Neither calculated nor measured, every value below is a machine-learned model's estimate of what the named method would find. Some random noise has been added.

For vanadium on the Zr sublattice immediately neighbouring a single Li interstitial in monoclinic ZrO2, estimated HSE06 gives the binding energy (neutral pair relative to its separate neutral parts, positive if bound) as 1.37 eV.
Estimated HSE06 puts the pair binding energy for the Ag interstitial and a single Si atom replacing O side by side in α-Al2O3 (remark: all defects neutral) at about 4.5 eV.
System: the Sc interstitial directly beside substitutional Cl on the S site in bulk 2H-WS2; functional: estimated HSE06; neutral-pair binding energy (positive when the pair is more stable than its separate neutral parts): 0.0 eV.
For a complex of interstitial Pd and the Re_Si substitutional defect at nearest-neighbour separation in 4H-SiC, the neutral-pair binding energy expected from estimated HSE06 is about 3.0 eV.
Estimated HSE06 | substitutional H on the O site adjacent to Au at an interstitial site in cuprite Cu2O | pair stabilization energy (energy saved by combining two neutral defects into a neutral complex) | 1.46 eV
